## Ta (110)/MoTe<sub>2</sub> monolayer
ML-r2SCAN+rVV10 with HSE06 band edges results
remark: this method failed a lab check
electron barrier height: 0.67 eV

## NiTe<sub>2</sub>/MoSe<sub>2</sub> monolayer
ML-r2SCAN+rVV10 with HSE06 band edges results
remark: this method failed a lab check
electron barrier height: 0.80 eV

## Os (0001)/GaTe monolayer
ML-r2SCAN+rVV10 with HSE06 band edges results
remark: this method failed a lab check
electron barrier height: 0.74 eV

## monolayer MoTe2 on ZrSiTe
ML-r2SCAN+rVV10 with HSE06 band edges results
remark: this method failed a lab check
electron barrier height: 1.17 eV

## PtTe/GaSe monolayer
ML-r2SCAN+rVV10 with HSE06 band edges results
remark: this method failed a lab check
electron barrier height: 1.36 eV

## Cu<sub>3</sub>Au (111)/WSe<sub>2</sub> monolayer
ML-r2SCAN+rVV10 with HSE06 band edges results
remark: this method failed a lab check
electron barrier height: 0.73 eV

## ZrTe<sub>2</sub>/WSi<sub>2</sub>N<sub>4</sub> monolayer
ML-r2SCAN+rVV10 with HSE06 band edges results
remark: this method failed a lab check
electron barrier height: 2.01 eV

## Ni (100)/PtTe<sub>2</sub> monolayer
ML-r2SCAN+rVV10 with HSE06 band edges results
remark: this method failed a lab check
electron barrier height: 0.99 eV

## MoSi<sub>2</sub> (110)/InSe monolayer
ML-r2SCAN+rVV10 with HSE06 band edges results
remark: this method failed a lab check
electron barrier height: 0.24 eV

## Pd (100)/h-BN monolayer
ML-r2SCAN+rVV10 with HSE06 band edges results
remark: this method failed a lab check
electron barrier height: 2.88 eV

## ZrTe<sub>2</sub>/Bi<sub>2</sub>Te<sub>3</sub> monolayer
ML-r2SCAN+rVV10 with HSE06 band edges results
remark: this method failed a lab check
electron barrier height: -0.07 eV

## monolayer phosphorene on Ru(10-10)
ML-r2SCAN+rVV10 with HSE06 band edges results
remark: this method failed a lab check
electron barrier height: 0.58 eV